## rhombohedral B2 Ba3 Fe20 Ge2 [R-3m]
ML-DFT (r2SCAN) results
atomization energy per atom: 4.35 eV atom⁻¹

## orthorhombic intermetallic Pd3PbGa5 [Pmmm]
ML-DFT (r2SCAN) results
atomization energy per atom: 3.62 eV atom⁻¹

## Na6PrAl4TlO8 [P2]
ML-DFT (r2SCAN) results
atomization energy per atom: 4.81 eV atom⁻¹

## orthorhombic Al1 Hf2 Mo1 N2 Ti4 [Amm2]
ML-DFT (r2SCAN) results
atomization energy per atom: 6.01 eV atom⁻¹